Machine-learning estimates, not calculations

{"formula": "diamond cubic Si", "sg": "Fd-3m", "case": "Zn in place of one Si atom paired with a Fe interstitial", "xc": "estimated HSE06", "fixed-charge binding energy for Zn_Si(-2) + Fe_i(+1) → Zn_Si–Fe_i(-1) [eV]": 1.3}
{"formula": "diamond", "case": "substitutional W on the C site adjacent to the Sn_C substitutional defect", "xc": "ML-predicted HSE06", "remark": "shallow levels aren't counted", "transition level for +2/+1 relative to the VBM [eV]": 2.3}
{"formula": "HfO2", "sg": "P21/c", "case": "vanadium migration by the interstitial mechanism, monoclinic, charge +3", "xc": "ML-estimated r2SCAN", "migration barrier [eV]": 2.57}
{"formula": "zinc-blende GaP", "case": "first-neighbour pair formed by the Hf-on-Ga substitution and one N atom in place of a host P atom", "xc": "estimated HSE06", "binding energy (positive if they attract) (Hf_Ga(+1) + N_P(0) + e⁻ → Hf_Ga–N_P(0)) [eV]": 0.41}
{"formula": "rock-salt MgO", "case": "Sc substituting for Mg beside a Ga_O substitution", "xc": "estimated HSE06", "equilibrium binding energy at mid-gap [eV]": 0.52}
{"formula": "h-BN", "sg": "P63/mmc", "case": "1NN complex of the Sc_B substitutional defect with Hf occupying one B site", "xc": "ML-HSE06", "binding energy of the -1 complex [eV]": 1.13}
{"formula": "sinoite (Si2N2O)", "case": "complex of Sn in place of one Si atom and Ti replacing a Si atom", "xc": "surrogate HSE06", "E_B (neutral) [eV]": 0.11}
{"formula": "alpha-Al2O3", "sg": "R-3c", "case": "one F atom in an interstitial position with a single Ni interstitial as its nearest neighbour", "xc": "estimated HSE06", "binding energy of the pair in charge state +3 [eV]": 0.5}
{"formula": "Y3Al5O12", "sg": "Ia-3d", "case": "chlorine migration by the vacancy mechanism, garnet, on O's site, paired with a vacancy of O, charge +3", "xc": "surrogate r2SCAN", "migration barrier [eV]": 1.83}
{"formula": "zinc-blende GaAs", "case": "1NN complex of Nb on the Ga sublattice with Ca occupying one Ga site", "xc": "ML-predicted HSE06", "binding energy at E_F = the conduction band's bottom [eV]": 0.07}
{"formula": "WSe2", "sg": "P63/mmc", "case": "+1 state of diffusing Ti interstitials, bulk 2H", "xc": "estimated HSE06", "activation energy for migration [eV]": 1.65}
{"formula": "zinc-blende InP", "sg": "F-43m", "case": "Y_In-V_P pair", "xc": "surrogate HSE06", "remark": "shallow levels aren't counted", "transition level above valence band (+1/-1) [eV]": 1.08}